Estimates, from a fitted model

For each compound: ML-estimated enthalpy of formation ΔH_f [eV per atom]; ML-estimated heat conductivity [W/m·K]; ML-estimated linear thermal expansion coefficient [ppm/°C]
Sm4Bi6S15 | -1.12, 0.68, 13
Ba9As4SeO6 | -2.28, 0.98, 15
Y2Te3 | -1.61, 1.69, 12
CsPd2 | -0.11, 11.7, 22
NaCe6Ag3Mo2O17 | -2.72, 1.45, 12
Mg3In | -0.12, 86, 26
TbZnCrMoO7 | -2.53, 1.92, 8.0
Y3ReS8 | -1.64, 2.32, 10
Os3Rh7 | 0.01, 110, 7.0
GeBi | 0.00, 13.2, 17
NiH6SeO7 (space group Pbca) | -1.03, 1.89, 22
MgTeO4 | -1.88, 18.1, 6.7
Pr14Ru3O30 | -3.12, 1.69, 9
CoPt2 | -0.09, 58, 13
YAu3 (space group Pm-3m) | -0.65, 39.1, 15
CaSeCl6 | -1.25, 1.01, 31